# Estimates from a network trained on simulations (not simulated directly)

Calculations on AlN (0001) contacted by Gd3Si5 with ML-r²SCAN yield a specific interfacial energy of 1.47 J/m².

With ML-r²SCAN, we obtain for TiSb2 on GaP(110) a specific interfacial energy of 0.94 J/m².

With ML-r²SCAN, we obtain for β-Ga2O3 (-201) contacted by LaIr5 a specific interfacial energy of -0.53 J/m².

Calculations on BeTe (001) contacted by Pd5In3 with ML-r²SCAN yield a specific interfacial energy of 0.82 J/m².

Calculations on ZrNi on Si(001) with ML-r²SCAN yield a specific interfacial energy of -0.35 J/m².

Calculations on FeGe on N-terminated diamond(001) with ML-r²SCAN yield a specific interfacial energy of 3.60 J/m².

With ML-r²SCAN, we obtain for GaN (000-1) contacted by LaTe a specific interfacial energy of 1.18 J/m².

Calculations on In2AsP (001) contacted by Ag3In with ML-r²SCAN yield a specific interfacial energy of 0.62 J/m².

With ML-r²SCAN, we obtain for 4H-SiC (000-1) contacted by AgZn a specific interfacial energy of 1.82 J/m².

Calculations on InGaP2 (001) contacted by Er with ML-r²SCAN yield a specific interfacial energy of -3.69 J/m².

With ML-r²SCAN, we obtain for GaAs (110) contacted by AuAl2 a specific interfacial energy of 0.92 J/m².

Calculations on Ge (001) contacted by Ti3Cu4 with ML-r²SCAN yield a specific interfacial energy of -0.31 J/m².